Estimates, from a fitted model

Columns: ML-estimated atomic volume [Å³]; ML-estimated Debye temperature [K]; ML-estimated compression modulus [gigapascals]; ML-estimated thermal conductivity κ [W m⁻¹ K⁻¹]
Sr2BiFO3 | 17.7 281 59 1.38
Cs₃TiVSi₆ (cesium titanium vanadium silicide) | 27 237 30.7 1.55
intermetallic MnZn₂Sn | 16.9 252 73 18.0
La₆Ta₃Bi₄H₃O₂₁ | 14.3 308 96 0.96
Cs₂Co₃Se₁₂O₁₈ | 17.2 238 30.5 1.63
ZnHOCl | 14.7 271 33.4 2.13
TlSiPt | 19.5 203 115 12.9
KC₆I₄N₂F [Cmc2₁] | 24 142 10.4 1.17
Ga₄GeS₇ | 22 293 39.5 1.75
intermetallic K₃BaCo₃ | 39 126 11.5 8.2
SnCo₂S₄ (tin cobalt sulfide) | 17.3 363 83 2.99
Na₂FeC₄O₄ | 14.8 351 38.1 3.50
RbH₄Ag₆OCl [Pccn] | 16.7 179 34.3 0.63
KGaLaP₂HO₉ | 12.6 442 71 1.70
K₃Al(VS₄)₂ | 26 225 19.6 1.20
NH₄Cu₂(AuO₃)F₂ | 10.6 265 36.2 1.17